* ScIn2 in P63/mmc: ML-r2SCAN lowest bare plasma energy over all polarisations 2.5 eV
* EuB2N in P42/mbc: ML-r2SCAN lowest bare plasma energy over all polarisations 0.9 eV
* Hf-Au-Al compound Hf2AuAl2 in P4/mbm: ML-r2SCAN lowest bare plasma energy over all polarisations 2.1 eV
* LaAuSi3 (lanthanum gold silicide) in I4mm: ML-r2SCAN lowest bare plasma energy over all polarisations 3.0 eV
* LaGe2In2 in I4/mmm: ML-r2SCAN lowest bare plasma energy over all polarisations 3.8 eV
* Y-Cu-Sn compound Y2CuSn7 in P-4m2: ML-r2SCAN lowest bare plasma energy over all polarisations 2.5 eV
* TiGe5 (titanium germanide) in Cmmm: ML-r2SCAN lowest bare plasma energy over all polarisations 4.1 eV
* Th3NiPt2ZnIn2 in C2/m: ML-r2SCAN lowest bare plasma energy over all polarisations 2.3 eV
* La-Pd-Al compound LaPd4Al in Cmmm: ML-r2SCAN lowest bare plasma energy over all polarisations 3.5 eV
* SrAgAs6 (strontium silver arsenide) in P4/mmm: ML-r2SCAN lowest bare plasma energy over all polarisations 2.9 eV
* MgMn3Ge2 in P63/mmc: ML-r2SCAN lowest bare plasma energy over all polarisations 3.2 eV
* Ca-Mg-Al compound Ca2Mg3Al in R-3m: ML-r2SCAN lowest bare plasma energy over all polarisations 4.7 eV
* Ca-La compound CaLa in R-3m: ML-r2SCAN lowest bare plasma energy over all polarisations 2.2 eV
* Ta-Ti-Nb-Mo compound Ta2Ti6NbMo3 in P21/m: ML-r2SCAN lowest bare plasma energy over all polarisations 3.2 eV
* Sc2Ru5MgB2 (scandium ruthenium magnesium boride) in P4/mbm: ML-r2SCAN lowest bare plasma energy over all polarisations 2.8 eV
* Fe3Rh4Zn in R-3m: ML-r2SCAN lowest bare plasma energy over all polarisations 4.5 eV
* NdGaCoBPt in P-3m1: ML-r2SCAN lowest bare plasma energy over all polarisations 2.6 eV
* Y5Mn2As4WAu2 in Amm2: ML-r2SCAN lowest bare plasma energy over all polarisations 1.3 eV
* Pd-Ag-Zn compound Pd6AgZn in C2/m: ML-r2SCAN lowest bare plasma energy over all polarisations 4.0 eV
* Sc-V-Ti compound Sc3V4Ti4 in Immm: ML-r2SCAN lowest bare plasma energy over all polarisations 1.8 eV
* Ca-Au-Ni compound CaAu3Ni in P4/nmm: ML-r2SCAN lowest bare plasma energy over all polarisations 3.7 eV
* Cr-Rh-Zn compound CrRh5Zn2 in I4/mmm: ML-r2SCAN lowest bare plasma energy over all polarisations 3.8 eV
* Zn3Ga3FeNi2Ir3 in I-4m2: ML-r2SCAN lowest bare plasma energy over all polarisations 3.8 eV
* Co3IrGa4 in I4/mmm: ML-r2SCAN lowest bare plasma energy over all polarisations 3.8 eV
* CdMnPtB (cadmium manganese platinum boride) in Amm2: ML-r2SCAN lowest bare plasma energy over all polarisations 2.7 eV
* Sc8SbN3Se4 in R-3m: ML-r2SCAN lowest bare plasma energy over all polarisations 1.9 eV
* Sr4AgS in P-31m: ML-r2SCAN+rVV10 lowest bare plasma energy over all polarisations 1.7 eV
* In-Ga-Sn compound InGa14Sn in Amm2: ML-r2SCAN lowest bare plasma energy over all polarisations 7.6 eV
* Cu-Zn compound CuZn8 in I4/mmm: ML-r2SCAN lowest bare plasma energy over all polarisations 9.4 eV
* Ca-La-Zr-Ti compound Ca16La24Zr2Ti3 in P4/mmm: ML-r2SCAN lowest bare plasma energy over all polarisations 1.3 eV
* Sc8Fe3Se4 in C2/m: ML-r2SCAN lowest bare plasma energy over all polarisations 1.1 eV
* Ba6Th2Ni3Ag9Sb14 in Cmmm: ML-r2SCAN+rVV10 lowest bare plasma energy over all polarisations 0.6 eV